P-3m1 La2O3(0001) on P21/c La2Si2O7(011) by ML-r2SCAN+rVV10 (remark: this method failed a lab check) → work of interfacial separation 1.00 J m-2